glassy SiO2–Sc2O3–SrO (65.9 mol% SiO2, 15.6 mol% Sc2O3, 18.5 mol% SrO) by an ML model of a learned potential → density 3.03 g cm⁻³
glassy Y2O3–Al2O3–La2O3–SiO2 (39.4 mol% Y2O3, 30.3 mol% Al2O3, 13.8 mol% La2O3, 16.5 mol% SiO2) by an ML model of a learned potential → density 4.50 g cm⁻³
glassy SiO2–SrO–Y2O3–Ta2O5 (69.2 mol% SiO2, 20.9 mol% SrO, 5.5 mol% Y2O3, 4.4 mol% Ta2O5) by an ML model of a learned potential → density 3.47 g cm⁻³
glassy Si-Ta-Sc-O-N (cation ratio Si:Ta:Sc = 86:11:3, N/(N+O) = 0.06) by an ML model of a learned potential → density 2.84 g cm⁻³
glassy Si0.64Al0.26Ta0.1O1.65N0.18 by an ML model of a learned potential → density 2.98 g cm⁻³
amorphous Te37Ga63 by an ML model of a learned potential → density 5.06 g cm⁻³
glassy SiO2–SrO (63 mol% SiO2, 37 mol% SrO) by an ML model of a learned potential → density 3.18 g cm⁻³
glassy Sc2O3-Ga2O3-Al2O3 (molar ratio 38:34:28) by an ML model of a learned potential → density 3.80 g cm⁻³
amorphous Sb43Si17Se40 by an ML model of a learned potential → density 4.63 g cm⁻³
glassy S34Ga34Ge27Si5 by an ML model of a learned potential → density 3.95 g cm⁻³
amorphous Se62Y38 oxide by an ML model of a learned potential → density 4.12 g cm⁻³
glassy As53Ga21Al20Sb6 by an ML model of a learned potential → density 4.55 g cm⁻³
glassy SiO2–Y2O3–Al2O3 (83 mol% SiO2, 12.9 mol% Y2O3, 4.1 mol% Al2O3) by an ML model of a learned potential → density 2.87 g cm⁻³
amorphous As45Si19Se22Te14 by an ML model of a learned potential → density 4.06 g cm⁻³
amorphous Ta77Sc23 oxide by an ML model of a learned potential → density 6.09 g cm⁻³
amorphous Al50Se29Sr21 oxynitride with 12% N by an ML model of a learned potential → density 3.62 g cm⁻³
glassy Se54Ge26Sb14As6 by an ML model of a learned potential → density 4.68 g cm⁻³
glassy Ta2O5–Al2O3–La2O3 (48 mol% Ta2O5, 31 mol% Al2O3, 21 mol% La2O3) by an ML model of a learned potential → density 6.09 g cm⁻³
glassy S42Sb33Se25 by an ML model of a learned potential → density 4.39 g cm⁻³
glassy SiO2-SrO-MgO (molar ratio 76:15:9) by an ML model of a learned potential → density 2.63 g cm⁻³
amorphous Si70Mg30 oxynitride with 17% N by an ML model of a learned potential → density 2.57 g cm⁻³
amorphous Ga70Ta18Y12 oxide by an ML model of a learned potential → density 5.13 g cm⁻³
amorphous Sb67Y33 oxynitride with 37% N by an ML model of a learned potential → density 5.22 g cm⁻³
glassy SiO2–Y2O3–MgO (47.6 mol% SiO2, 19 mol% Y2O3, 33.3 mol% MgO) by an ML model of a learned potential → density 3.60 g cm⁻³
glassy Sb62Te34Se4 by an ML model of a learned potential → density 6.08 g cm⁻³
glassy Sb41Se39O13Si7 by an ML model of a learned potential → density 4.85 g cm⁻³
glassy Al2O3–Ta2O5–Ga2O3 (67 mol% Al2O3, 17 mol% Ta2O5, 16 mol% Ga2O3) by an ML model of a learned potential → density 4.30 g cm⁻³
glassy Y0.4Si0.39Ta0.21O1.32N0.39 by an ML model of a learned potential → density 5.08 g cm⁻³
glassy Te44Ge30Se20Ga6 by an ML model of a learned potential → density 5.04 g cm⁻³
glassy Te57Si31As12 by an ML model of a learned potential → density 4.33 g cm⁻³
glassy Si-La-Ta-O-N (cation ratio Si:La:Ta = 39:37:24, N/(N+O) = 0.05) by an ML model of a learned potential → density 5.38 g cm⁻³
glassy Se68Sb12Te10S10 by an ML model of a learned potential → density 4.49 g cm⁻³